Estimated by a model fitted to DFT

Calculations on Fe4N(100) covered by SrPd5(0001) with estimated r2SCAN+rVV10 yield a work of separation of 4.67 J/m². With estimated r2SCAN+rVV10, we obtain for P63mc MoN(11-20) on R-3m Sb2Te3(0001) (remark: this method failed a lab check: work of separation) a work of separation of 1.39 J/m². Calculations on NaBr(100) covered by CoSi(110) with estimated r2SCAN+rVV10 (remark: this method failed a lab check: work of separation) yield a work of separation of 0.36 J/m². With estimated r2SCAN+rVV10, we obtain for Cmc21 SrBi2Ta2O9(100) on Fd-3m MgIn2S4(100) a work of separation of 1.2 J/m². Calculations on Y(0001) on TaC(001) (rock salt structure) with estimated r2SCAN+rVV10 (remark: this method has passed no lab check, and failed one on pairs that react) yield a work of separation of 2.91 J/m². With estimated r2SCAN+rVV10, we obtain for Pb(111) bonded to rock salt-structured KCl(110) (remark: this method failed a lab check: a work of adhesion's change between two substrates) a work of separation of 0.29 J/m². Calculations on DyH2(111) covered by Cr3Si(111) with estimated r2SCAN+rVV10 yield a work of separation of 3.07 J/m². Calculations on ErSb(100) covered by BiTi8O7(010) with estimated r2SCAN+rVV10 yield a work of separation of 1.22 J/m². Calculations on CuTe(001) covered by Ti5Si3(10-10) with estimated r2SCAN+rVV10 yield a work of separation of 1.94 J/m². Calculations on P4/mmm MnAl(001) on Pm-3m SrTl(100) with estimated r2SCAN+rVV10 yield a work of separation of 2.24 J/m². With estimated r2SCAN+rVV10, we obtain for CaTi2O4(001) covered by Hf3Al3C5(0001) a work of separation of 2.33 J/m². Calculations on Pmc21 AlGaN2(010) [wurtzite (10-10)] on P-3m1 CaZn2P2(10-11) with estimated r2SCAN+rVV10 yield a work of separation of 1.14 J/m². Calculations on MgGeN2(100) covered by Ni2B(101) with estimated r2SCAN+rVV10 (remark: this method failed a lab check: work of separation) yield a work of separation of 2.68 J/m². With estimated r2SCAN+rVV10, we obtain for La(111) bonded to Ta-terminated CuAl2-structured Ta2B(001) (remark: this method has passed no lab check, and failed one on pairs that react) a work of separation of 2.77 J/m². With estimated r2SCAN+rVV10, we obtain for Nb(100) covered by MoP(10-11) a work of separation of 4.29 J/m². With estimated r2SCAN+rVV10, we obtain for Ir(001) bonded to Sr-terminated cubic perovskite-structured SrVO3(001) (remark: this method has passed no lab check, and failed one on pairs that react) a work of separation of 1.6 J/m². Calculations on ZnPdF6(0001) covered by ScPd3(111) with estimated r2SCAN+rVV10 (remark: this method failed a lab check: work of separation) yield a work of separation of 3.97 J/m². Calculations on cubic ZnS(100) covered by Ti(10-11) with estimated r2SCAN+rVV10 (remark: this method failed a lab check: work of separation) yield a work of separation of 3.22 J/m². With estimated r2SCAN+rVV10, we obtain for CuCl(111)A covered by SrMg2As2(0001) a work of separation of 0.8 J/m². Calculations on Ti3AlC2(0001) covered by Rh(111) with estimated r2SCAN+rVV10 yield a work of separation of 6 J/m². With estimated r2SCAN+rVV10, we obtain for Zr3AlN(001) covered by LiPb(01-12) a work of separation of 1.79 J/m². With estimated r2SCAN+rVV10, we obtain for Nb(110) bonded to monoclinic tungsten trioxide-structured WO3(001) (remark: this method failed a lab check: a work of adhesion's change between two substrates) a work of separation of 2.69 J/m². With estimated r2SCAN+rVV10, we obtain for Bi(0001) covered by Ir2P(110) a work of separation of 1.43 J/m². With estimated r2SCAN+rVV10, we obtain for BiOF(001) covered by NiSi2(110) (remark: this method failed a lab check: work of separation) a work of separation of 0.39 J/m².